We used a machine-learned model to estimate what the named method would give for every value below; these are not calculations or measurements. Some random noise has been added.

The dopant segregation energy for one Zr atom in an interstitial position at the junction of Ni2Ge (Co2Si type) and Ge(110) (remark: an idealized interface), according to estimated r2SCAN, is -2.95 eV.
At the estimated HSE06 level, the interstitial-to-cluster binding energy for the defect in germanium made by adding one O atom in an interstitial position to the C3V cluster (remark: all defects neutral) is 1.45 eV.
If you need the relaxed separation work for Rh(001) bonded to zircon-type ZrSiO4(101) with 2/3 ML of Cl in between (remark: not checked against measurements), estimated r2SCAN gives 0.3 J/m².
The stepwise interstitial binding energy obtained with estimated HSE06 for the complex formed when a single W interstitial joins the dopant-decorated vacancy Be3V in Si (Fd-3m) (remark: all defects neutral) is about 1.8 eV.
